Machine-learning estimates, not calculations

| Formula | Case | Theory | Remark | Transition level above valence band (+2/+1) [eV] |
|---|---|---|---|---|
| polar orthorhombic HfO2 | Cd in place of one Hf atom next to N replacing an O atom | ML-predicted HSE06 | shallow levels aren't counted | 1.66 |